Estimates, from a fitted model

# ML-estimated room-temperature thermal conductivity [W/(cm K)]
CeMnSb₃: 0.0291
NbFeSn: 0.080
RbNd3Se5: 0.0112
MgHg₂Te₃: 0.0079
NdBiNi: 0.0234
Nd₅(SiSb)₂ (Cmce): 0.0169
KBiOBr₂: 0.0053
MgGeAs2 (I-42d): 0.083
RbSrLa2SmSe6: 0.0083
Li₂Eu₂Ge₂S₅: 0.0144
Gd3Al5HgO13: 0.0295
Ag₁₂Bi₄S₁₃ (I-43m): 0.00277
Ge₀.₀₈Si₂.₉₂N₃.₇₁O₀.₂₂: 0.275
CeFe₃.₈Os₀.₂P₁₂: 0.130
NiPY: 0.152
K0.9Rb0.1Ag5Te3: 0.00199
SiZn₄P₄: 0.0402
SmAgS₂: 0.0094
SnSe₃: 0.0153
Si0.54Mo1.46Se4: 0.065
Y₂Zr₁₂P₇: 0.100
InKAs: 0.0227
K₂TiBr₆O₁₈: 0.0109
Cs2LiBiBr6: 0.00271
Lu₀.₉LiY₀.₁F₄: 0.0404
Cs2YF3: 0.0089
Na0.6Ag0.4SbTe2: 0.0056
NaYb0.6Lu0.4F4: 0.0248
NaGaSe₂: 0.0162
CeSN: 0.055
Ir₀.₉₉Pd₀.₀₁Ge: 0.099
FI (P6₃mc): 0.0117